Properties predicted by machine learning for known or invented materials.

Sn₂LaCs₃Se₆ (C2/m, No. 12)
functional: ML-r2SCAN+rVV10
mean atomic volume: 33.8 Å^3/atom